Values estimated by a neural network for known or invented materials (not calculations)

Calculations on cubic LaRh₂ (100)/tetragonal AgYTe₂ (001) with ML-r2SCAN+rVV10 with HSE06 band edges (remark: this method failed a lab check) yield an n-SBH of 0.49 eV.